ML-r2SCAN+rVV10 with HSE06 band edges gives the Cu$_{3}$Au (111)–ML GaSe interface (remark: this method failed a lab check) an n-SBH of 0.8 eV.